Learned estimates of DFT results (not first-principles results)

| compound | symmetry | theory | daylight transmittance of a 10 nm film [%] |
|---|---|---|---|
| Sc3Sn3Zr2 | P6_3/mcm, #193 | ML-r2SCAN | 26.1 |
| Co3Mg2Pt3Zr | Amm2, #38 | ML-r2SCAN | 20.8 |
| Ti3AgC | Cmcm | ML-r2SCAN | 32.1 |
| Co2CuGa3 | P4/mmm, #123 | ML-r2SCAN | 29.2 |
| AgGa2VY | P-6, #174 | ML-r2SCAN | 22.8 |
| AsLa6S5 | C2/m, #12 | ML-r²SCAN+rVV10 | 76.4 |
| Ba3SrNi8Ge2As6 | P-4m2 | ML-r2SCAN | 47.6 |
| MgZrZn11 | C2/m | ML-r2SCAN | 12.7 |
| Sc2Pt2ZnGa3 | Cm | ML-r2SCAN | 26.7 |
| CeLa4Te3 | R-3m, #166 | ML-r²SCAN+rVV10 | 54.6 |
| MgPtScSi | F-43m, #216 | ML-r2SCAN | 34.5 |
| Mn4O16Ra2Ta5 | I4/mmm, #139 | ML-r2SCAN | 82.8 |
| Ca2AgCu | Pmc21 | ML-r2SCAN | 42.8 |
| Al3Bi2Ca2RhV | R3m, #160 | ML-r2SCAN | 26.5 |
| Mn5SiTa2 | P-1, #2 | ML-r2SCAN | 16.8 |
| IrPt2Zr | P4/mmm, #123 | ML-r2SCAN | 13.9 |